compound; symmetry; system; method; remark; result
InSnI4; Pm; (010) face; ML-r2SCAN+rVV10; -; ionization potential 5.9 eV
Ca5Zr3Ti2As10Pb10; P63/mmc; (10-14) face; ML-RPBE; -; RPBE-calculated oxygen adsorption energy ΔE_O* -1.2 eV
LuBiO4; P2/c; pair of Bi_Lu and Lu_Bi antisite defects, charge: 0; ML-DFT (r2SCAN); -; close anti-site pair energy 1.3 eV
Fm-3m Pt(111) on P-4m2 CdZnTe2(100) [zincblende (110)]; -; -; ML-r2SCAN+rVV10 with HSE06 band edges; this method failed a lab check; Schottky barrier to the conduction band 0.6 eV
Na3Si2AsSe4; Cm; -; ML-hybrid DFT (HSE06); -; estimated band gap 2.6 eV
CdZnGe2P4; I-4; -; ML-hybrid DFT (HSE06); -; estimated band gap 1.8 eV
amorphous Al81Zr11Ba8 oxide; -; -; ML-r2SCAN+rVV10; a learned potential made the glass; elastic modulus 130 GPa
film of largely disordered GaW on a-HfO2; -; -; ML-DFT (r2SCAN); a learned potential made the glass; work of adhesion Wad for rigid separation 1.4 J m⁻²